- In0.4375Ga0.5625As/In0.375Ga0.625As0.6875Sb0.3125 on InAs0.6875P0.3125(001): ML-HSE06 + SOC (remark: this method failed a lab check) CBO (In0.375Ga0.625As0.6875Sb0.3125 − In0.4375Ga0.5625As) 0.1 eV
- AlP–Ga0.6875In0.3125P heterointerface, pseudomorphic on Al0.6875Ga0.3125P(001): ML-HSE06 + SOC (remark: this method failed a lab check) CBO (In0.3125Ga0.6875P − AlP) 0.5 eV
- Hg0.5625Mg0.4375S0.75Te0.25–Al0.8125In0.1875As heterointerface, pseudomorphic on InP(001): ML-HSE06 + SOC (remark: this method failed a lab check) CBO (In0.1875Al0.8125As − Hg0.5625Mg0.4375S0.75Te0.25) 1.0 eV
- In0.5625Al0.3125Ga0.125P–GaP0.1875As0.8125 heterointerface, pseudomorphic on GaAs(001): ML-HSE06 + SOC (remark: this method failed a lab check) CBO (GaAs0.8125P0.1875 − In0.5625Al0.3125Ga0.125P) -0.2 eV
- InAs0.875Sb0.125/GaSb on AlP(110): ML-HSE06 + SOC (remark: this method failed a lab check) CBO (GaSb − InAs0.875Sb0.125) 0.6 eV
- Si0.21875Ge0.78125/GaAs0.125Sb0.875 on GaSb(001): ML-HSE06 + SOC (remark: this method failed a lab check) CBO (GaAs0.125Sb0.875 − Si0.21875Ge0.78125) 0.6 eV
- GaP0.1875As0.8125–Ge0.65625Si0.34375 heterointerface, pseudomorphic on InP(001): ML-HSE06 + SOC (remark: this method failed a lab check) CBO (Si0.34375Ge0.65625 − GaAs0.8125P0.1875) -0.2 eV
- Hg0.0625Mg0.9375S0.875Se0.125–Al0.9375In0.0625P heterointerface, pseudomorphic on ZnSe(001): ML-HSE06 + SOC (remark: this method failed a lab check) CBO (In0.0625Al0.9375P − Hg0.0625Mg0.9375S0.875Se0.125) -0.3 eV
- Si0.34375Ge0.65625/In0.375Ga0.625As0.0625P0.9375 on AlAs(110): ML-HSE06 + SOC (remark: this method failed a lab check) CBO (In0.375Ga0.625As0.0625P0.9375 − Si0.34375Ge0.65625) 0.2 eV
- Al0.8125In0.1875Sb–In0.125Al0.6875Ga0.1875Sb heterointerface, pseudomorphic on GaSb(001): ML-HSE06 + SOC (remark: this method failed a lab check) CBO (In0.125Al0.6875Ga0.1875Sb − In0.1875Al0.8125Sb) 0.0 eV
- MgS0.625Se0.25Te0.125–Ga0.75In0.25Sb heterointerface, pseudomorphic on Al0.4375Ga0.5625As0.25Sb0.75(001): ML-HSE06 + SOC (remark: this method failed a lab check) CBO (In0.25Ga0.75Sb − MgS0.625Se0.25Te0.125) -0.4 eV
- Zn0.625Mg0.375S0.9375Te0.0625–Mg0.8125Cd0.1875S heterointerface, pseudomorphic on GaAs(110): ML-HSE06 + SOC (remark: this method failed a lab check) CBO (Cd0.1875Mg0.8125S − Zn0.625Mg0.375S0.9375Te0.0625) 0.1 eV
- Al0.8125Ga0.1875As0.125Sb0.875–In0.75Al0.0625Ga0.1875As0.375Sb0.625 heterointerface, pseudomorphic on GaSb(001): ML-HSE06 + SOC (remark: this method failed a lab check) CBO (In0.75Al0.0625Ga0.1875As0.375Sb0.625 − Al0.8125Ga0.1875As0.125Sb0.875) -0.9 eV
- Ge0.875Si0.125–Ga0.6875In0.3125P heterointerface, pseudomorphic on Ge(110): ML-HSE06 + SOC (remark: this method failed a lab check) CBO (In0.3125Ga0.6875P − Si0.125Ge0.875) 0.3 eV
- Al0.6875Ga0.3125As0.375P0.625–Ga0.9375Al0.0625As heterointerface, pseudomorphic on GaSb(001): ML-HSE06 + SOC (remark: this method failed a lab check) CBO (Al0.0625Ga0.9375As − Al0.6875Ga0.3125As0.375P0.625) -0.3 eV
- Ga0.5625In0.4375As–In0.25Al0.75As0.5625Sb0.4375 heterointerface, pseudomorphic on ZnTe(001): ML-HSE06 + SOC (remark: this method failed a lab check) CBO (In0.25Al0.75As0.5625Sb0.4375 − In0.4375Ga0.5625As) 1.1 eV